Surrogate-model predictions

## P21/m Bi2In4S9(001) on a F-43m ZnS(110) substrate
ML-r2SCAN+rVV10 results
work of separation: 0.79 J/m²

## Pm-3m TbMg(100) on an I-42d ZnSiAs2(100) substrate
ML-r2SCAN+rVV10 results
remark: this method failed a lab check: work of separation
work of separation: 2.48 J/m²

## Fd-3m Co3O4(110) on a P21/c NdS2(010) substrate
ML-r2SCAN+rVV10 results
work of separation: 1.72 J/m²

## Cmc21 Sr2Nb2O7(010) on an Immm Sr2PdO3(001) substrate
ML-r2SCAN+rVV10 results
work of separation: 1.04 J/m²

## P63/mmc V2AlC(0001) on a Fm-3m Ag(110) substrate
ML-r2SCAN+rVV10 results
work of separation: 2.87 J/m²

## I41md NbP(001) on a P63/mmc Hf(0001) substrate
ML-r2SCAN+rVV10 results
work of separation: 4.47 J/m²

## Fd-3m ScNi2(110) on a F-43m CuI(110) substrate
ML-r2SCAN+rVV10 results
remark: this method failed a lab check: work of separation
work of separation: 1.84 J/m²

## Im-3m Cr(110) on I4/mmm Th2N2Te(103)
ML-r2SCAN+rVV10 results
remark: this method failed a lab check: work of separation
work of separation: 1.95 J/m²

## P43212 Cu2S(101) on a F-43m BeTe(110) substrate
ML-r2SCAN+rVV10 results
work of separation: 0.48 J/m²

## Pbam Ru5Si3(110) on P4/nmm LaCuOS(102)
ML-r2SCAN+rVV10 results
remark: this method failed a lab check: work of separation
work of separation: 1.98 J/m²

## P-6m2 MoP(10-10) on a Pa-3 CuS2(110) substrate
ML-r2SCAN+rVV10 results
work of separation: 0.97 J/m²

## Pmc21 ScAlN2(110) [wurtzite (10-10)] on a P63/mmc BaAgSb(10-10) substrate
ML-r2SCAN+rVV10 results
work of separation: 0.98 J/m²